These calculated values have been blurred a little, so none is exact.

Within approximate r2SCAN, the vacancy formation energy for the Ru–vacancy pair moving on the Ir sublattice in fcc Ir (Fm-3m) comes to about 1.66 eV.
Turning to the Nb–vacancy pair moving on the Au sublattice in fcc Au (Fm-3m), the approximate r2SCAN vacancy formation energy amounts to about 0.27 eV.
Note that the approximate r2SCAN vacancy formation energy for the Zn–vacancy pair moving on the W sublattice in bcc W (Im-3m) is 3.6 eV.
Applied to Ru migration by the vacancy mechanism in Mo (Im-3m, bcc, on Mo's site, paired with a vacancy of Mo), approximate r2SCAN gives the vacancy formation energy as about 3.14 eV.
The predicted vacancy formation energy for the Ga–vacancy pair moving on the Ag sublattice in fcc Ag (Fm-3m), using approximate r2SCAN, is 0.68 eV.
We report the approximate r2SCAN vacancy formation energy for the Ge–vacancy pair moving on the Cu sublattice in fcc Cu (Fm-3m) as 1.1 eV.
Here the vacancy formation energy for the Ge–vacancy pair moving on the Rh sublattice in fcc Rh (Fm-3m) is given by approximate r2SCAN as 2.08 eV.
